All results below come from a machine-learned surrogate that estimates what the named method would give; none is a calculation or measurement. Some random noise has been added.

In the surrogate r2SCAN+rVV10 description of the interface between Cr(110) and N-ended TaN(0001) (tungsten carbide structure) containing Cr at a dose of 4.0e14 cm^-2 (remark: this method has passed no lab check, and failed one on pairs that react), the interfacial work of separation (both surfaces relaxed, impurity retained by the one that binds it more strongly) is 3.8 J/m².
In the surrogate HSE06 description of the complex formed when the Zn_i defect joins the dopant-decorated vacancy In2V in silicon (remark: all defects neutral), the interstitial-to-cluster binding energy is about 3.0 eV.
For Se substituting for O as a nearest neighbour of substitutional C on the O site in Ga2O3, we find the surrogate HSE06 pairing energy (isolated neutral defects minus neutral pair, positive if bound) to be 0.4 eV.
If surrogate r2SCAN is used for an interface between PdH and Si(111) containing Se occupying one Si site (remark: an idealized interface), the resulting interface segregation energy is -1.8 eV.
With the surrogate HSE06 functional, the binding energy (separated minus paired, all defects neutral) for H substituting for Ge next to Sc at an interstitial site in SiGe, ordered as zinc blende (the real alloy is random) works out to about 2.8 eV.
Surrogate r2SCAN work of separation (relaxed, with the impurity staying on whichever surface gives the lower energy) for the Pt(001)-on-tetragonal zirconia-type ZrO2(001) interface carrying Ti at a dose of 3.1e14 cm^-2 (remark: not checked against measurements): 1.3 J/m².
For a single S atom replacing Si at an interface site in the Mo3Ga/Si(001) stack (remark: an idealized interface), we find the surrogate r2SCAN interface segregation energy (referenced to the dopant inside the semiconductor, negative if the best interface site attracts it) to be about -2.6 eV.
The predicted interstitial trapping energy for the defect in silicon made by adding the Ru interstitial to a vacant site bordered by two Bi in substitutional positions (remark: all defects neutral), using surrogate HSE06, is about 2.67 eV.
Estimated segregation energy (dopant energy at the best interface site minus that inside the semiconductor) for F at an interstitial site at the plane of contact between Rh and Si(001) (remark: an idealized interface) (surrogate r2SCAN): -1.64 eV.
The surrogate r2SCAN functional places the work of separation after relaxation for Sn(100) bonded to Mo5Si3(101) (W5Si3 structure) with 1.9 atoms/nm² of F in between (remark: not checked against measurements) at 1.3 J/m2.
For an interstitial Ru atom where TiSe meets Si(001) (remark: an idealized interface), we find the surrogate r2SCAN segregation energy (minimum dopant energy over interface sites minus its energy within the semiconductor) to be about -1.4 eV.
We report the surrogate r2SCAN bulk-to-interface segregation energy for the amorphous SiO2/Ge(001) interface with N on the Ge sublattice (remark: an idealized interface; a learned potential made the glass) as -1.45 eV.
With the surrogate r2SCAN functional, the segregation energy (dopant energy at the best interface site minus that inside the semiconductor) for B substituting for Si placed at the VGe2-on-SiGe(001) interface (remark: an idealized interface) works out to 0.2 eV.
